Read every value below as a machine-learned estimate of what the stated method would give, not as a calculation or measurement. Some random noise has been added.

Going by ML-r2SCAN+rVV10, the separation energy per unit area (after relaxation, impurity kept on the side that minimizes the energy) for the Ni(111)/N-terminated ε-Fe2N-structured Ta2N(11-21) interface with 1.3e15 H atoms per square centimetre (remark: this method has passed no lab check, and failed one on pairs that react) should be about 1.7 J/m2.
The entry for the In(101)/zircon-structured HfSiO4(101) boundary decorated with 1.1e15 atoms/cm² of Cl (remark: not checked against measurements) records the ML-r²SCAN work of separation as 0.6 J/m2.
Modelling Tl(0001)/rock salt-structured TiC(001) with 8.0 Cr atoms per square nanometre between film and substrate (remark: not checked against measurements) with ML-r²SCAN, one finds that the relaxed separation work (lower of the values for leaving the impurity on the film or on the substrate) is about 1.7 J/m2.
Method: ML-r2SCAN+rVV10; property: interfacial work of separation; structure: La(001) bonded to Hf-terminated orthorhombic perovskite-structured SrHfO3(101) with 9.8e14 atoms/cm² of S in between (remark: this method failed a lab check: a work of adhesion's change between two substrates); value: 1.7 J/m2.
With exchange and correlation described by ML-r²SCAN, the relaxed adhesion energy (work per area to split the interface, minimized over which surface keeps the impurity) for CuAl2-structured Ni2B(101) coated with Pt(111), with F at 0.43 monolayer coverage at the boundary (remark: not checked against measurements) is about 0.6 J/m2.
The relaxed film-substrate work of separation that ML-r2SCAN+rVV10 assigns to the interface between Ag(111) and GeO2(101) (rutile type) containing S at a dose of 1.1e15 cm^-2 (remark: this method failed a lab check: a work of adhesion's change between two substrates) is 0.44 J/m2.
For the relaxed work of adhesion of Ir(111) in contact with V-terminated aluminium diboride-structured VB2(0001) across an interface containing O impurities at 3.7e14 cm⁻² (remark: this method has passed no lab check, and failed one on pairs that react), ML-r2SCAN+rVV10 yields 3.61 J/m2.
Evaluating the relaxed adhesion energy (work per area to split the interface, minimized over which surface keeps the impurity) for an overlayer of In(101) on aluminium diboride-structured ScB2(10-11) with 9.6 atoms/nm² of Mn at the buried interface (remark: this method has passed no lab check, and failed one on pairs that react) with ML-r2SCAN+rVV10 gives 3.1 J/m2.
Q: What is the ML-r²SCAN work of separation (relaxed, with the impurity staying on whichever surface gives the lower energy) for the Na(110)/rock salt-structured BaO(001) boundary decorated with F at a coverage of 2/3 ML (remark: not checked against measurements)? A: 0.3 J/m2.
